ML-r2SCAN+rVV10 with HSE06 band edges predicts that a face-centered cubic Au(111)/orthorhombic ZnAs(010) Schottky contact (remark: this method failed a lab check) has an n-type Schottky barrier of 0.86 eV.